Estimated by a model fitted to DFT

monoclinic HfO2, Y_Hf-N_i pair
functional: surrogate HSE06
remark: shallow levels aren't counted
thermodynamic -1/-2 level above the valence band: 2.86 eV